Machine-learning estimates, not calculations

* Cr2AlC(0001)/NdB6(111) interface: ML-r2SCAN+rVV10 work of separation 3.9 J/m²
* TiIr3(100)/Pt2Ge(10-10) interface: ML-r2SCAN+rVV10 work of separation 4.9 J/m²